Estimates, from a fitted model

In addition, the ML-estimated atomic volume of Ba4GeSe6 is 32.0 Å³.

In addition, the ML-estimated atomic volume of Ce3Tm [Pm-3m] is 34.1 Å³.